Neural-network predictions for possibly hypothetical materials (not calculations):

According to ML-r2SCAN+rVV10, the trigonal LiBaAs (2-1-11) surface [P3₁12] has an ionisation energy of 3.22 eV. According to ML-DFT-r2SCAN, tetragonal Rb₃SiF₇ [P4/mbm] has an effective mass of holes of 4.9 m_0. At the ML model of the study of adsorption in HSE06 (starting from r2SCAN's structures) level, the hexagonal Y₇Zr₃C₂ (0001) surface [P6₃mc] shows a F adsorption energy (HSE06) of -3.31 eV. At the ML-DFT-HSE06 level, monoclinic TbAgW₂O₈ [P2/c] (remark: 4f levels left out) shows an estimated bandgap energy of 3.74 eV. According to ML-DFT-r2SCAN, a Tl/3C-SiC(001) Schottky junction has an interface energy of 2.04 J/m2. According to ML-r2SCAN with HSE06 band edges, the N_O defect in tetragonal BaLa₂CuO₅ [I4/mcm] (remark: further charges may be stable) has an ε(0/1−) − E_v of 1.68 eV. At the ML-DFT-r2SCAN level, a Pt₅Ga₃/CdSe(0001) Schottky junction shows an interface energy of 0.79 J/m2. At the ML-r2SCAN with HSE06's shift level, amorphous Zr64Nb28Ba8 oxide (remark: a learned potential made the glass; this method failed a lab check) shows an estimated E_Tauc of 4.50 eV.